Surrogate-model predictions for real and hypothetical materials (not simulated directly).

We ran ML-PBEsol+SOC on ordered Hf0.75Zr0.25Pd3 [P4/mmm] and found that its room-temperature resistivity is 15 μΩ-cm. We ran ML-HSE06+SOC on the In0.1875Ga0.8125As0.0625Sb0.9375/GaAs1−xSbx (x = 0.6875) interface on In0.75Al0.25As(001) (remark: this method failed a lab check) and found that its conduction band discontinuity ΔEc (positive if higher in the second layer) is -0.2 eV.